Surrogate-model predictions (not calculations):

KTl₂AuO₂ (#58) by ML-r²SCAN+U, with HSE06's ε∞ → static dielectric constant 13
Pd7Cu2 (P-31m) by ML-r2SCAN → plasma frequency 5.5 eV
Sc₅AgPb₃ (#193), neutral Sc monovacancy, Sc-rich conditions by ML-r2SCAN → formation energy 1.3 eV
a-La₀.₈₆Si₀.₁₄O₁.₅₇ by ML-r²SCAN+rVV10 (remark: a learned potential made the glass) → Young's modulus 78 GPa
CsRbNb₂N₄ (#142) by ML-r2SCAN → bulk modulus 58 GPa
In₀.₅Ga₀.₅Sb/InAs₀.₃₁₂₅P₀.₆₈₇₅ interface on GaSb(001) by ML-HSE06 + spin-orbit coupling (remark: this method failed a lab check) → hole barrier from the first layer into the second 0.9 eV
amorphous Sb24In10Ge6Te60 by ML-r²SCAN with HSE06's shift (remark: a learned potential made the glass; this method failed a lab check) → predicted Tauc gap 0.7 eV
CuGa₂/GaN(101̄0) interface by ML-r2SCAN → interface energy 1.1 J/m²
a-SiTaOxNy (Si:Ta = 77:23, O:N = 77:23) by ML-r2SCAN (remark: a learned potential made the glass) → formation energy -2.4 eV/atom
Lu3Ni25 (P3m1) by ML-r2SCAN → shear modulus 84 GPa
CsNa₃U₄Mo₂O₂₀ (#2) by ML-r2SCAN → predicted band gap 2.3 eV
bilayer Re3Se4I by ML-r²SCAN+rVV10 (remark: this method failed a lab check) → work of separation 0.32 J/m²